Estimates, from a fitted model

Columns: ML-estimated formation enthalpy [eV/atom]; ML-estimated bulk modulus K [GPa]; ML-estimated room-temperature thermal conductivity [W/(m K)]
Sr2Li9Nb2Al4 = -0.13, 36.4, 9.5
AlBr = -0.9, 18.9, 2.38
Zr3Nb4Sb3P10 = -0.9, 130, 7.9
Ni0.66Cu0.34As2.92 = -0.13, 98, 14.0
CuTe0.8S0.2 = -0.17, 45.0, 9.4
YSiPt3 = -1.1, 166, 10.7
ZrN0.2338Bi0.7013 = -0.9, 109, 5.3
V3Co2Mo8 = -0.08, 252, 14.6
Ti0.22Zr0.78O2 = -3.6, 170, 3.13
Hg3PCl3 = -0.62, 21.6, 0.405
KZnN = -0.19, 59, 6.7
P4O4 = -1.6, 12.5, 7.7
ScCr2 = 0.01, 129, 22.7
BaIn4 = -0.40, 38.7, 21.3
KB2H7 = -0.25, 13.8, 3.21
Ni7Sn = -0.13, 181, 52